Surrogate-model predictions for known or invented materials (not calculations).

trigonal Ag2F(10-10) contact on rhombohedral MgCN2(01-12); ML-r2SCAN+rVV10 with HSE06 band edges (remark: this method failed a lab check); E_c − E_F at the interface 3.64 eV
non-crystalline B63N37 (density 2.795 g/cm³); ML-r2SCAN+rVV10 (remark: a learned potential made the glass); formation energy relative to the pure elements -0.57 eV/atom
NiAs2 on Si(110), with segregated Sb; ML-r2SCAN with HSE06 band edges (remark: this method failed a lab check); E_c − E_F at the interface 0.37 eV
SrCaMgBePd8 (Cmmm); ML-r²SCAN; estimated band gap 0.00 eV
Al2Ca2Se3S2 (P-3m1, no. 164), at 300 K; ML-r2SCAN+rVV10; lattice thermal conductivity without isotope scattering 10.4 W m-1 K-1
GaCa3N3 (C2/m, no. 12), point defect N(Ga); ML-HSE06 (remark: further charges may be stable); (1+/0) defect level above the top of the valence band 1.43 eV
GaCuV2 (P4/mmm, no. 123); ML-PBEsol; formation energy -0.14 eV/atom
In0.1875Al0.375Ga0.4375As/AlAs on InP(001); ML-HSE06 + SOC (remark: this method failed a lab check); conduction band step from In0.1875Al0.375Ga0.4375As to AlAs 0.12 eV
non-crystalline C0.78H0.22 (density 2.583 g/cm³); ML-r2SCAN+rVV10 (remark: a learned potential made the glass); modulus of elasticity in tension 434 GPa
Cu(001) on CaWO4(112) (scheelite structure); ML-r2SCAN+rVV10 with HSE06 band edges; E_c − E_F at the interface 1.21 eV
YLaO3 (Cm, no. 8); ML-r²SCAN; bulk modulus K 126 GPa
Zr2AgIn3 (I41md); ML-r²SCAN; estimated band gap 0.00 eV